| Formula | Functional | Remark | Schottky barrier height for electrons [eV] |
|---|---|---|---|
| TiAl3 contact to β-Ga2O3(100) | ML-r2SCAN with HSE06 band edges | this method failed a lab check | 0.0 |
| Y2C contact to Ge(100) | ML-r2SCAN with HSE06 band edges | this method failed a lab check | 0.2 |
| La3In contact to AlGaN2(000-1) | ML-r2SCAN with HSE06 band edges | this method failed a lab check | 2.0 |
| Zr2Cu contact to 4H-SiC(0001) | ML-r2SCAN with HSE06 band edges | this method failed a lab check | 1.2 |